Surrogate-model predictions

surrogate r2SCAN+rVV10 predicts that Pnnm RuAs2(010) on F-43m BP(110) has an ideal work of separation (W$_{sep}$) of 1.62 J/m2.
surrogate r2SCAN+rVV10 gives Nb(110) (Im$\bar{3}$m) on BaCu$_4$S$_3$(021) (Cmcm) (remark: this method failed a lab check: work of separation) an ideal work of separation (W$_{sep}$) of 2.73 J/m2.
surrogate r2SCAN+rVV10 gives IrO$_2$(110) (P4$_2$/mnm) on ScPdSb(100) (F$\bar{4}$3m) (remark: this method failed a lab check: work of separation) an ideal work of separation (W$_{sep}$) of 2.65 J/m2.
surrogate r2SCAN+rVV10 gives Cmcm ZrSi(001) on Pm-3m MgAg(100) an ideal work of separation (W$_{sep}$) of 2 J/m2.
surrogate r2SCAN+rVV10 predicts that Ta$_3$S$_2$(010) (Aem2) on VRh$_3$(100) (Pm$\bar{3}$m) has an ideal work of separation (W$_{sep}$) of 2.02 J/m2.
surrogate r2SCAN+rVV10 predicts that FeB-structured TiB(210) with a Pt(111) overlayer (remark: this method has passed no lab check, and failed one on pairs that react) has a separation work of 5.37 J/m2.
surrogate r2SCAN+rVV10 predicts that LiZnN(110) (F$\bar{4}$3m) on SiO$_2$(10$\bar{1}$1) (P3$_2$21) has an ideal work of separation (W$_{sep}$) of 2.03 J/m2.
surrogate r2SCAN+rVV10 gives Pm-3m VTc(100) on Pm-3m FeRh(111) an ideal work of separation (W$_{sep}$) of 5.29 J/m2.
surrogate r2SCAN+rVV10 predicts that Fm-3m Th(100) on Pnnm Zr2Se(010) has an ideal work of separation (W$_{sep}$) of 2.36 J/m2.
surrogate r2SCAN+rVV10 gives TiGe$_2$(001) (Fddd) on CdCl$_2$(0001) (R$\bar{3}$m) (remark: this method failed a lab check: work of separation) an ideal work of separation (W$_{sep}$) of 0.35 J/m2.
surrogate r2SCAN+rVV10 predicts that TaO$_2$(110) (P4$_2$/mnm) on VTc(111) (Pm$\bar{3}$m) has an ideal work of separation (W$_{sep}$) of 2.65 J/m2.
surrogate r2SCAN+rVV10 predicts that B-terminated aluminium diboride-structured ScB$_2$(0001) with a Sr(111) overlayer (remark: this method has passed no lab check, and failed one on pairs that react) has a separation work of 3.15 J/m2.
surrogate r2SCAN+rVV10 predicts that Nb$_5$Se$_4$(110) (I4/m) on Ti$_5$Se$_4$(110) (I4/m) has an ideal work of separation (W$_{sep}$) of 1.69 J/m2.
surrogate r2SCAN+rVV10 predicts that Cu$_2$SnTe$_3$(121) (Imm2) on Pd(100) (Fm$\bar{3}$m) has an ideal work of separation (W$_{sep}$) of 2.67 J/m2.
surrogate r2SCAN+rVV10 gives B-terminated rhombohedral MoB2-structured MoB$_2$(0001) with an Ag(001) overlayer (remark: this method has passed no lab check, and failed one on pairs that react) a separation work of 2.25 J/m2.
surrogate r2SCAN+rVV10 gives Cd(10$\bar{1}$1) (P6$_3$/mmc) on Ca$_2$AsI(10$\bar{1}$1) (R$\bar{3}$m) (remark: this method failed a lab check: work of separation) an ideal work of separation (W$_{sep}$) of 0.73 J/m2.